Properties predicted by machine learning for possibly hypothetical materials:

When Ho4B3C4 (space group P-1) is calculated with ML-r2SCAN, the elastic constant (C33) is 242 GPa.